Neural-network predictions for real and hypothetical materials

ML-r²SCAN run on SrMg2P2 [P-3m1] finished: effective mass of electrons = 0.41 mₑ
ML-r²SCAN+U run on CeV3FeBi3O12 [P-1] finished: effective mass of electrons = 3.4 mₑ
ML-r²SCAN+rVV10 run on NaSnSbTe3 [P3m1] finished: effective mass of electrons = 0.213 mₑ
ML-r²SCAN run on Li4Cd2P2Se [P-3m1] finished: effective mass of electrons = 0.227 mₑ
ML-r²SCAN+U run on Mg2TcNiO6 [P1] finished: effective mass of electrons = 3.9 mₑ
ML-r²SCAN run on Zn3SrSi8O8N8 [P1] finished: effective mass of electrons = 0.50 mₑ
ML-r²SCAN+rVV10 run on RbBe(NH2)2 [C2/c] finished: effective mass of electrons = 0.48 mₑ
ML-r²SCAN+rVV10 run on RbCdRhBr6 [P312] finished: effective mass of electrons = 5.7 mₑ
ML-r²SCAN+U run on CrPaZrO6 [P-31c] finished: effective mass of electrons = 9.8 mₑ
ML-r²SCAN+rVV10 run on InAlSe2 [C2/c] finished: effective mass of electrons = 0.33 mₑ
ML-r²SCAN run on FrBiF6 [R-3] finished: effective mass of electrons = 1.26 mₑ
ML-r²SCAN run on KRbCoB3H12 [C2/c] finished: effective mass of electrons = 2.25 mₑ